ML-r2SCAN with HSE06 band edges gives RhIn on H-terminated diamond(110) (remark: this method failed a lab check) a φBn of 4.91 eV.
ML-DFT (r2SCAN) predicts that the (310) surface of Y7Ge [C2/m] has a work function φ of 3.20 eV.
ML-r2SCAN with HSE06 band edges predicts that LaPb3 deposited on Ge (111) (remark: this method failed a lab check) has a φBn of 0.40 eV.
ML-r2SCAN+rVV10 gives non-crystalline 41.4Y2O3–43.8ZrO2–14.8Al2O3 (mol%) (remark: a learned potential made the glass) a modulus of elasticity of 125 GPa.
ML-DFT (r2SCAN) predicts that Na2NpSe4Te2 [C2/m, no. 12] has an electron effective mass m* of 3.9 m0.
ML-r2SCAN+rVV10 gives GaS2Y3 (010) [Cmcm, no. 63] a work function φ of 2.60 eV.
ML-r2SCAN+rVV10 with HSE06 band edges gives Ni(111) on Li2O(111) (antifluorite structure) a φBn of 5.03 eV.
ML-HSE06 with spin–orbit coupling predicts that an AlAs0.6875P0.3125/GaAs0.875P0.125 heterostructure, strained to Ge (110) (remark: this method failed a lab check) has a barrier height for electrons going from AlAs0.6875P0.3125 to GaAs0.875P0.125 of 0.05 eV.
ML-hybrid DFT (HSE06) gives Mn_Gd in BrGdH2O2 [P2_1/m, no. 11] (remark: further charges may be stable) an E(1+/0) - E_VBM of 0.63 eV.
ML-r2SCAN with HSE06 band edges gives H on O's site in Ba3Ra3Sn8O14 [Immm] (in the growth that favours it most) (remark: further charges may be stable) an E_form (EF at midgap) of 1.09 eV.
ML-DFT (r2SCAN) gives MgP4Si2Sr [I-4, no. 82] a mh* of 0.67 m0.
ML-r2SCAN+U gives B2InO6Sn (001) [P-1, no. 2] a surface energy σ of 0.46 J/m².
ML-DFT (r2SCAN) predicts that Ca2MoN3 [Immm, no. 71] has a bulk modulus B of 126 GPa.
ML-DFT (r2SCAN) gives Ho2Ta2C3 [C2/m] a bulk modulus B of 169 GPa.
ML-hybrid DFT (HSE06) predicts that CF3 [Fd-3, no. 203] has an estimated band gap of 9.82 eV.
ML-DFT (r2SCAN) gives non-crystalline 51SiO2–28TiO2–21SrO (mol%) (remark: a learned potential made the glass) a formation energy E_f of -3.08 eV per atom.
ML-DFT (r2SCAN) predicts that CuNi9Zn2 [P4/mmm, no. 123] has a plasma frequency ωp of 5.25 eV.
ML-r2SCAN+rVV10 predicts that TaVAg6SnSe9S [P21/c] has a mh* of 1.01 m0.
ML-DFT (r2SCAN) predicts that ZnScInS4 [Imma] has a static dielectric constant ε0 of 14.8.
ML-r2SCAN+rVV10 gives SrCa2O3 [Fdd2] a bulk modulus B of 105 GPa.
ML-DFT (r2SCAN) gives Mg6Mo3O18Sc2 [R-3m, no. 166] a static dielectric constant ε0 of 12.1.
ML-r2SCAN+rVV10 with HSE06 band edges gives Bi3Se4 (0001)/SrTa2O6 (101) (remark: this method failed a lab check) a φBn of 2.81 eV.
ML-DFT (r2SCAN) predicts that GaKSb (001) [Pmmn, no. 59] has a surface energy σ of 0.14 J/m².
ML-r2SCAN with HSE06's shift gives amorphous Ta41Ti26Hf23Mo10 oxide (remark: a learned potential made the glass; this method failed a lab check) an estimated band gap energy by the Tauc method of 4.19 eV.
ML-r2SCAN+rVV10 with HSE06 band edges gives CaSe (100) grown on RuSb2 (010) a barrier height for holes going from CaSe to RuSb2 of -0.47 eV.
ML-r2SCAN+rVV10 predicts that monolayer WS2 on NbSe2 has an unrelaxed separation energy per unit area of 0.30 J/m².
ML-r2SCAN+rVV10 predicts that amorphous Al52Fe48 oxide (remark: a learned potential made the glass) has a ΔEf of -2.72 eV per atom.
ML-DFT (r2SCAN) gives non-crystalline 85.4HfO2–10.4CaO–4.2Al2O3 (mol%) (remark: a learned potential made the glass) a static relative permittivity of 17.7.
ML-DFT (r2SCAN) predicts that Y3Ni on amorphous ZrO2 (remark: a learned potential made the glass; this method failed a lab check) has a Φm,eff of 3.58 eV.
ML-DFT (r2SCAN) predicts that Li24O33P8 [Pnnn, no. 48] has an estimated band gap of 5.81 eV.
ML-hybrid DFT (HSE06) gives Fe2IrO5 [P4_2/mbc, no. 135] an estimated band gap of 1.09 eV.
ML-DFT (r2SCAN) gives the (001) surface of RbTlSe2 [I4/mcm] a surface energy σ of 0.25 J/m².